Surrogate-model predictions

When hexagonal YB2 (11-20) covered by orthorhombic ZrGe2 (001) is calculated with estimated r2SCAN+rVV10, the interface separation energy is 2.21 J/m2. When zinc-blende BN (100) covered by tetragonal Mo2B (101) is calculated with estimated r2SCAN+rVV10 (remark: this method failed a lab check: work of separation), the interface separation energy is 4.28 J/m2. When hexagonal NbAu2 (10-11) covered by γ-Ni (110) is calculated with estimated r2SCAN+rVV10, the interface separation energy is 3.77 J/m2. When cubic CoAl (110) covered by hexagonal Ta2GaC (0001) is calculated with estimated r2SCAN+rVV10, the interface separation energy is 5 J/m2. We ran estimated r2SCAN+rVV10 on PuBr3-type DyCl3 (001) covered by orthorhombic Pt3Ge2 (001) (remark: this method failed a lab check: work of separation) and found that its interface separation energy is 0.38 J/m2. We ran estimated r2SCAN+rVV10 on D03 LaMg3 (110) covered by MAX-phase Ti2GaN (0001) and found that its interface separation energy is 2.82 J/m2. We ran estimated r2SCAN+rVV10 on Fm-3m Ac(100) on P4/nmm BiOCl(001) (remark: this method failed a lab check: work of separation) and found that its interface separation energy is 0.9 J/m2. We ran estimated r2SCAN+rVV10 on Cu3Au (111) on top of wolframite-structured ZnWO4 (010) (remark: this method failed a lab check: a work of adhesion's change between two substrates) and found that its work of interfacial separation per unit area is 0.77 J/m2. When face-centered cubic Al (100) covered by tetragonal Cr5B3 (101) is calculated with estimated r2SCAN+rVV10, the interface separation energy is 4.1 J/m2. We ran estimated r2SCAN+rVV10 on R-3m TlErS2(0001) on F-43m AlAs(111)A and found that its interface separation energy is 0.45 J/m2. We ran estimated r2SCAN+rVV10 on tetragonal InGaSb2 (100) [zincblende (110)] covered by half-Heusler TaRuSb (110) and found that its interface separation energy is 2.32 J/m2. When cubic MgAu (111) covered by fcc Cu (100) is calculated with estimated r2SCAN+rVV10, the interface separation energy is 2.49 J/m2. We ran estimated r2SCAN+rVV10 on monoclinic Ir4Si5 (10-1) covered by body-centered cubic Li (110) and found that its interface separation energy is 2.46 J/m2. We ran estimated r2SCAN+rVV10 on hexagonal VP (10-10) covered by α-Tl (0001) and found that its interface separation energy is 1.11 J/m2. We ran estimated r2SCAN+rVV10 on tetragonal LaOF (101) covered by hexagonal MoS2 (0001) and found that its interface separation energy is 0.35 J/m2. We ran estimated r2SCAN+rVV10 on P63/m Nb3Se4(10-10) on Pm-3m CoAl(110) and found that its interface separation energy is 1.69 J/m2.